Surrogate-model predictions

* amorphous GeTaLaOxNy (Ge:Ta:La = 52:32:16, O:N = 61:39): an ML model of a learned potential mass per unit volume 5.91 g/cm3
* amorphous Ge50Se27Te23: an ML model of a learned potential mass per unit volume 4.99 g/cm3